formula; symmetry; theory; remark; estimated VBM–CBM gap [eV]
triclinic In₂₄TaZn₇N₃₂; P1; ML-HSE06; -; 0.08
monoclinic VCrGe₃Bi₃Te₁₃; P2/m; ML-HSE06; -; 0.00
monoclinic PbGa₃O(PO₄)₃; P2₁/m; ML-HSE06; -; 5.74
orthorhombic TlIn₂PaO₆; Cmcm; ML-HSE06; -; 3.59
orthorhombic SiSbAs; Pbam; ML-G0W0 with spin-orbit coupling; -; 1.40
monoclinic Nd₇Zr₃ScAg₇Hg₇; C2; ML-HSE06; 4f levels left out; 0.00
trigonal AgHg₂AsO₄; P-3; ML-HSE06; -; 1.69
NaAgCuNbSe4; Ama2; ML-HSE06; -; 2.33